Machine-learning estimates, not calculations

Formula & Theory & Remark & Work of separation (WoS) [J m⁻²] \\
\hline
aluminum(110) on a lithium telluride (111) substrate & ML-predicted r2SCAN+rVV10 & this method failed a lab check: work of separation & 0.45 \\
rhenium(10-10) on a titanium silicon carbide (0001) substrate & ML-predicted r2SCAN+rVV10 & - & 5.67 \\
hafnium(0001) on a manganese titanate (01-12) substrate & ML-predicted r2SCAN+rVV10 & this method failed a lab check: work of separation & 3.22 \\
Fm-3m Pb(111) on R-3 CaPtF6(01-12) & ML-predicted r2SCAN+rVV10 & this method failed a lab check: work of separation & 0.73 \\
Pm-3n Nb3Pt(111) on R-3m GeSb2Te4(0001) & ML-predicted r2SCAN+rVV10 & this method failed a lab check: work of separation & 2.81 \\
tantalum nitride (11-20) [P-62m] on a Pt$_{3}$Si(110) substrate & ML-predicted r2SCAN+rVV10 & - & 2.37 \\
rhodium monotelluride (10-10) on a palladium silicide (10-10) substrate & ML-predicted r2SCAN+rVV10 & - & 1.74 \\
A15 tungsten(110) on a KPrO$_{2}$(10-14) substrate & ML-predicted r2SCAN+rVV10 & this method failed a lab check: work of separation & 1.29 \\